# Approximate values from a learned model for real and hypothetical materials (not first-principles results)

- La$_{0.3}$Ge$_{0.08}$Sb$_{0.24}$P$_{0.38}$ glass: ML-r2SCAN with HSE06's shift (remark: a learned potential made the glass; this method failed a lab check) predicted E$_{Tauc}$ 1.35 eV
- La$_{0.19}$Ge$_{0.51}$S$_{0.3}$ glass: ML-r2SCAN with HSE06's shift (remark: a learned potential made the glass; this method failed a lab check) predicted E$_{Tauc}$ 1.11 eV
- Ge$_{0.28}$Te$_{0.52}$Se$_{0.2}$ glass: ML-r2SCAN with HSE06's shift (remark: a learned potential made the glass; this method failed a lab check) predicted E$_{Tauc}$ 0.75 eV
- As$_{0.17}$Sb$_{0.23}$Se$_{0.6}$ glass: ML-r2SCAN with HSE06's shift (remark: a learned potential made the glass; this method failed a lab check) predicted E$_{Tauc}$ 1.40 eV
- Zn$_{0.96}$Ta$_{0.04}$O$_{1.06}$ glass: ML-r2SCAN with HSE06's shift (remark: a learned potential made the glass; this method failed a lab check) predicted E$_{Tauc}$ 2.35 eV
- Bi$_{0.27}$Sb$_{0.16}$Te$_{0.57}$ glass: ML-r2SCAN with HSE06's shift (remark: a learned potential made the glass; this method failed a lab check) predicted E$_{Tauc}$ 0.81 eV
- amorphous Ge27In17S47Se9: ML-r2SCAN with HSE06's shift (remark: a learned potential made the glass; this method failed a lab check) predicted E$_{Tauc}$ 1.30 eV
- Sn$_{0.06}$S$_{0.94}$ glass: ML-r2SCAN with HSE06's shift (remark: a learned potential made the glass; this method failed a lab check) predicted E$_{Tauc}$ 2.11 eV